Surrogate-model predictions

4H-silicon carbide, C-site vacancy neighboring P at the Si position by ML-predicted HSE06 (remark: shallow levels aren't counted) -> (0/-) charge transition level above the VBM 2.29 eV
o-hafnium oxide in Pca2₁, Hf-site vacancy neighboring Cu at the Hf position by surrogate HSE06 (remark: shallow levels aren't counted) -> (3-/5-) charge transition level above the VBM 2.33 eV
anatase titanium dioxide in I4₁/amd, N at the O position neighboring I at the O position by surrogate HSE06 (remark: shallow levels aren't counted) -> (8+/6+) charge transition level above the VBM 1.27 eV
quartz (silica) in P3₂21, Ge at the Si position neighboring Ga at the O position by ML-HSE06 (remark: shallow levels aren't counted) -> (3+/2+) charge transition level above the VBM 1.51 eV
beta-gallium oxide in C2/m, W at the Ga position neighboring Re at the Ga position by ML-estimated HSE06 (remark: shallow levels aren't counted) -> (2+/+) charge transition level above the VBM 2.98 eV
ordered Hf₀.₅Zr₀.₅O₂ in Pc, Zr-site vacancy neighboring Al at the Zr position, chemically ordered alloy by ML-predicted HSE06 (remark: shallow levels aren't counted) -> (0/-) charge transition level above the VBM 1.21 eV
monoclinic ZrO2 in P21/c, B on Zr's site next to Ti on Zr's site by ML-HSE06 (remark: shallow levels aren't counted) -> (2-/3-) charge transition level above the VBM 5.06 eV
wurtzite aluminum nitride in P6₃mc, Mo at the Al position neighboring Cd at the Al position by ML-predicted HSE06 (remark: shallow levels aren't counted) -> (0/-) charge transition level above the VBM 3.88 eV
wurtzite gallium nitride, Si at the N position neighboring Fe at the Ga position by estimated HSE06 (remark: shallow levels aren't counted) -> (+/0) charge transition level above the VBM 1.03 eV
alpha-Al2O3 in R-3c, Li on Al's site next to interstitial Fe by ML-predicted HSE06 (remark: shallow levels aren't counted) -> (-/2-) charge transition level above the VBM 6.11 eV
diamond cubic Si in Fd-3m, interstitial Cu next to interstitial Fe by ML-predicted HSE06 (remark: shallow levels aren't counted) -> (2+/+) charge transition level above the VBM 0.29 eV
IGZO in P2/m, Re at the Zn position neighboring Ca at the In position, chemically ordered alloy by ML-HSE06 (remark: shallow levels aren't counted) -> (3+/2+) charge transition level above the VBM 1.26 eV